# Predictions of a model fitted to DFT for real and hypothetical materials (not simulated directly)

We ran ML-r2SCAN with HSE06 band edges on the α-Ga$_2$O$_3$(0001)/Mo$_3$Ga interface (remark: this method failed a lab check) and found that its n-type Schottky barrier is 0.92 eV.
When Ga$_2$La$_3$O$_8$ (R$\bar{3}$m) is calculated with ML-hybrid DFT (HSE06), the predicted bandgap energy is 0.00 eV.
We ran ML-DFT (r2SCAN) on BaMg$_2$I$_6$ (P4$_2$/nmc) and found that its static ε$_r$ is 9.0.
When the (221) surface of Ni23P6 (Fm-3m) is calculated with ML-RPBE, the ΔE_OH* (RPBE) is -0.23 eV.
We ran ML-r2SCAN with HSE06 band edges on C on O's site in ScBO3 (R-3c) (in the growth that favours it most) (remark: further charges may be stable) and found that its formation energy for E$_F$ in the middle of the band gap is 4.27 eV.
We ran ML-r2SCAN+rVV10 with HSE06 band edges on the trigonal La2O3 (0001)/cubic Cs2PtCl6 (100) heterointerface and found that its valence band offset of La$_2$O$_3$ with respect to Cs$_2$PtCl$_6$ is 0.64 eV.
When amorphous aluminum oxynitride (AlO$_{0.797}$N$_{0.468}$) is calculated with ML-DFT (r2SCAN) (remark: a learned potential made the glass), the per-atom formation energy is -2.34 eV per atom.
When ordered KW$_2$O$_4$I$_{1.5}$Cl$_{3.5}$ (P$\bar{1}$) is calculated with ML-r2SCAN+rVV10, the formation energy per atom is -1.75 eV per atom.